Learned estimates of DFT results for materials that may not exist (not first-principles results):

junction between InGaAs (6.25% In) and InGaP (37.5% In), pseudomorphic on Ge(110)
functional: ML-HSE06 with spin–orbit coupling
estimated first layer's gap: 1.21 eV